Machine-learning estimates, not calculations

formula  theory  remark  separation work [J/m^2]
tetragonal Nb3Si(100)/rhombohedral gallium oxide (01-12) interface  surrogate r2SCAN+rVV10  this method failed a lab check: work of separation  2.8